Surrogate-model predictions

formula & space group & case & functional & migration barrier [eV] \\
\hline
Ge & - & interstitial Si diffusion, +2 charge state & surrogate DFT (r2SCAN) & 1.03 \\
ZnTe & - & interstitial Be diffusion, +2 charge state & ML-predicted hybrid DFT (HSE06) & 0.58 \\
garnet Y3Al5O12 & - & interstitial C diffusion, +4 charge state & ML-estimated hybrid DFT (HSE06) & 1.48 \\
Si & Fd-3m & Al migration by the interstitial mechanism, diamond-cubic, charge +3 & estimated hybrid DFT (HSE06) & 1.13 \\
MgO & - & vacancy-mediated Se diffusion on the O sublattice, +2 charge state & ML-DFT (r2SCAN) & 2.91 \\
tetragonal SrTiO3 & - & interstitial F diffusion, +1 charge state & ML-estimated hybrid DFT (HSE06) & 2.15 \\
TiN & - & vacancy-mediated Ag diffusion on the N sublattice & estimated DFT (r2SCAN) & 4.37 \\
θ-Al2O3 & - & interstitial P diffusion, +3 charge state & ML-predicted DFT (r2SCAN) & 1.88 \\
monoclinic HfO2 & - & interstitial Ni diffusion, +3 charge state & estimated hybrid DFT (HSE06) & 3.62 \\
GaSb & - & interstitial Lu diffusion, +3 charge state & estimated DFT (r2SCAN) & 1.42 \\
4H-SiC & - & vacancy-mediated F diffusion on the C sublattice, -1 charge state & surrogate DFT (r2SCAN) & 3.7 \\
α-quartz SiO2 & - & interstitial S diffusion, +2 charge state & estimated hybrid DFT (HSE06) & 0.97 \\
rhombohedral YOF & - & interstitial S diffusion, neutral & ML-predicted hybrid DFT (HSE06) & 1.16 \\
bixbyite In2O3 & - & interstitial Re diffusion, +4 charge state & estimated DFT (r2SCAN) & 1.8 \\
diamond-cubic C & - & interstitial Ti diffusion, +2 charge state & surrogate hybrid DFT (HSE06) & 2.2 \\
SnO2 & P42/mnm & I migration by the interstitial mechanism, rutile, charge +1 & ML-predicted DFT (r2SCAN) & 0.59 \\